Machine-learning estimates for possibly hypothetical materials (not simulated directly).

Within ML-r2SCAN+rVV10, the Pd(001)–NiGe(011) interface (remark: this method failed a lab check) is found to have a work of adhesion (capped at twice the metal surface energy) of 3.3 J m-2.
RhSn2 on Si(001), with segregated N was studied in ML-r2SCAN with HSE06 band edges (remark: this method failed a lab check), where its hole injection barrier equals 0.5 eV.